Note: every value here is a machine-learned estimate of the named method's result; none was calculated or measured. Some random noise has been added.

For reference, the ML-estimated r2SCAN segregation energy for interstitial Ti located at the Si(111)/Au boundary (remark: an idealized interface) is -1.7 eV.
Within ML-estimated r2SCAN, the solute segregation energy (energy with the dopant at its preferred interface site less that with it in the semiconductor) for one Sc atom in an interstitial position at the junction of Pt<sub>2</sub>Si (ThH2 type) and Si(111) (remark: an idealized interface) comes to -2.9 eV.
Density functional theory with ML-estimated HSE06 puts the binding energy (positive means attraction) for neutral pair from neutral constituents for Pt on Ge's site next to interstitial Ru in diamond-cubic Ge (Fd-3m) at 1.5 eV.
Density functional theory with ML-estimated r2SCAN+rVV10 puts the relaxed separation work for Ag(111) on Ta-terminated TaN(0001) (ε-TaN structure) with O at a dose of 3.2e14 cm^-2 where the two meet (remark: this method has passed no lab check, and failed one on pairs that react) at about 2.2 J m⁻².
The short answer is that the ML-estimated HSE06 pair binding energy for neutral pair from neutral constituents (positive means attraction) for a pair made of a N interstitial and substitutional Ag in silicon-I is 0.9 eV.
The predicted work of separation for Pb(111) on B-terminated VB<sub>2</sub>(0001) (aluminium diboride structure) with B at a dose of 7.2e14 cm^-2 where the two meet (remark: this method has passed no lab check, and failed one on pairs that react), using ML-estimated r2SCAN+rVV10, is about 0.97 J m⁻².
Evaluating the incremental interstitial binding energy for the defect in germanium (Ge) made by adding an interstitial Pd atom to the Sb4V cluster (remark: all defects neutral) with ML-estimated HSE06 gives 1.28 eV.
For the Va(O)–Se(O) complex in orthorhombic hafnium oxide HfO2 (Pca21), the association energy (neutral pair from neutral constituents, energy released on pairing) expected from ML-estimated HSE06 is about 1.0 eV.
Density functional theory with ML-estimated r2SCAN puts the relaxed work of separation (impurity left on the energetically preferred surface) for the Pt(111)/TiSi-terminated Ti<sub>5</sub>Si<sub>3</sub>(0001) (Mn5Si3 structure) stack with 6.3e14 C atoms per square centimetre between the layers (remark: not checked against measurements) at about 2.82 J m⁻².
